Estimated by a model fitted to DFT

P6222 TaGe2(10-11) on C2/m Pt3Si(110) by estimated r2SCAN+rVV10 => ideal work of separation 3.15 J/m^2
face-centered cubic Pt (111)/cubic Pd₃Sn (100) by estimated r2SCAN+rVV10 => ideal work of separation 3.63 J/m^2